Estimates for ideal, clean interfaces

When Pnma Pd3B(001) on P21/c ZnAs2(100) is calculated with ML-estimated r2SCAN+rVV10 (remark: this method failed a lab check: work of separation), the work of separation is 1.51 J/m².
We ran ML-estimated r2SCAN+rVV10 on Rh(110) grown on SrAgP(10-10) (remark: this method failed a lab check: work of separation) and found that its work of separation is 2.23 J/m².
We ran ML-estimated r2SCAN+rVV10 on Ag$_{3}$Sn(100) grown on ScPt(110) and found that its work of separation is 1.99 J/m².
We ran ML-estimated r2SCAN+rVV10 on PdAs$_{2}$(111) grown on Co$_{2}$Si(101) and found that its work of separation is 3.07 J/m².
When Pnma IrGe(001) on P-4m2 Si3Ge(210) [diamond structure (310)] is calculated with ML-estimated r2SCAN+rVV10 (remark: this method failed a lab check: work of separation), the work of separation is 2.62 J/m².
We ran ML-estimated r2SCAN+rVV10 on NdCd(100) grown on Ag$_{3}$Sn(001) and found that its work of separation is 2.17 J/m².
We ran ML-estimated r2SCAN+rVV10 on Ti$_{2}$O(0001) grown on B$_{6}$P(0001) (remark: this method failed a lab check: work of separation) and found that its work of separation is 5.72 J/m².
When the interface between Ir(111) and Si-terminated Mo$_{5}$Si$_{3}$(110) is calculated with ML-estimated r2SCAN+rVV10 (remark: this method has passed no lab check, and failed one on pairs that react), the work of separation is 4.28 J/m².
When TaSe$_{3}$(001) grown on KErS$_{2}$(0001) is calculated with ML-estimated r2SCAN+rVV10 (remark: this method failed a lab check: work of separation), the work of separation is 0.37 J/m².
When Cu(100) grown on Bi(0001) is calculated with ML-estimated r2SCAN+rVV10, the work of separation is 1.21 J/m².
We ran ML-estimated r2SCAN+rVV10 on Pm-3m PrB6(111) on R-3 CaPtF6(01-12) (remark: this method failed a lab check: work of separation) and found that its work of separation is 1.62 J/m².
We ran ML-estimated r2SCAN+rVV10 on P4/mbm Hf3Si2(100) on Pca21 HfO2(100) (remark: this method failed a lab check: work of separation) and found that its work of separation is 2.17 J/m².
When Fe$_{4}$N(100) grown on Au(110) is calculated with ML-estimated r2SCAN+rVV10, the work of separation is 3.72 J/m².
We ran ML-estimated r2SCAN+rVV10 on Fm-3m Ag(111) on Fd-3m Ge(110) (remark: this method failed a lab check: work of separation) and found that its work of separation is 1.75 J/m².
We ran ML-estimated r2SCAN+rVV10 on Sr(111) on Mg-ended MgB2(0001) (aluminium diboride structure) (remark: this method has passed no lab check, and failed one on pairs that react) and found that its work of separation is 1.12 J/m².
We ran ML-estimated r2SCAN+rVV10 on Pb(100) grown on IrP$_{3}$(100) (remark: this method failed a lab check: work of separation) and found that its work of separation is 1.01 J/m².
When In$_{6}$WO$_{12}$(0001) grown on hexagonal MoS$_{2}$(0001) is calculated with ML-estimated r2SCAN+rVV10, the work of separation is 0.37 J/m².
When Pnnm FeP2(010) on P42/mnm MgF2(110) is calculated with ML-estimated r2SCAN+rVV10, the work of separation is 0.33 J/m².
When Mo$_{5}$Si$_{3}$(100) grown on Ag$_{2}$O(100) is calculated with ML-estimated r2SCAN+rVV10 (remark: this method failed a lab check: work of separation), the work of separation is 3.98 J/m².
We ran ML-estimated r2SCAN+rVV10 on Cmc21 Bi2GeO5(100) on Fm-3m MnSe(100) and found that its work of separation is 1.21 J/m².
When Pnma Pt2Ge3(100) on F-43m ZnTe(110) is calculated with ML-estimated r2SCAN+rVV10 (remark: this method failed a lab check: work of separation), the work of separation is 1.24 J/m².
We ran ML-estimated r2SCAN+rVV10 on HoS(100) grown on NbAs(001) and found that its work of separation is 2.35 J/m².
When Hf$_{3}$AlN(010) grown on Ag(111) is calculated with ML-estimated r2SCAN+rVV10, the work of separation is 3.06 J/m².
When V$_{8}$N(100) grown on PdHg(111) is calculated with ML-estimated r2SCAN+rVV10, the work of separation is 3.71 J/m².
When I4/mcm Cr5B3(101) on R-3m RbHoSe2(10-14) is calculated with ML-estimated r2SCAN+rVV10 (remark: this method failed a lab check: work of separation), the work of separation is 1.54 J/m².
We ran ML-estimated r2SCAN+rVV10 on the interface between CuPd(110) and diamond-structured C(001) (remark: this method failed its lab check) and found that its work of separation is 3.25 J/m².
We ran ML-estimated r2SCAN+rVV10 on SrGa$_{4}$(101) grown on Dy(0001) and found that its work of separation is 2.59 J/m².
We ran ML-estimated r2SCAN+rVV10 on Fm-3m Cs2SnCl6(100) on P-3m1 SrMg2N2(10-11) and found that its work of separation is 0.19 J/m².
We ran ML-estimated r2SCAN+rVV10 on Pd$_{7}$Se$_{4}$(110) grown on CoB(001) and found that its work of separation is 3.15 J/m².
We ran ML-estimated r2SCAN+rVV10 on La$_{10}$Si$_{8}$O$_{3}$(10-10) grown on SrPd$_{5}$(0001) and found that its work of separation is 3.71 J/m².
We ran ML-estimated r2SCAN+rVV10 on I41/amd Sn(100) on Pm-3m ScAl3(111) and found that its work of separation is 1.65 J/m².
We ran ML-estimated r2SCAN+rVV10 on β-Co(111) grown on AgCuS(110) (remark: this method failed a lab check: work of separation) and found that its work of separation is 2.04 J/m².